Estimates, from a fitted model

Columns: ML-estimated thermal conductivity κ [W/(m K)]; ML-estimated heat of formation [eV/atom]
Fe₂RbSe₂, 1.28 -0.69
Au₀.₀₁Yb₀.₉₉PO₄, 5.3 -3.25
CBr, 2.70 0.10
GdZn₄B₃S₁₀, 1.53 -0.96
Ba₀.₁₃Sr₀.₈₇SnO₃, 3.40 -2.61
Ag8SiSe6, 0.247 -0.23
CaFe₁.₉₈₂Cr₀.₀₁₈O₄, 5.00 -2.20
CuFe₁.₉₈Eu₀.₀₂O₄, 6.2 -1.49